| compound | symmetry | case | functional | remark | defect's formation energy in mid-gap, under the growth that favours it [eV] |
|---|---|---|---|---|---|
| Cd4OS3 | Pmn21 | C on O's site | an ML model of the study of a defect (r2SCAN, against HSE06's band edges, with one trapped carrier's self-interaction removed) | further charges may be stable | 3.75 |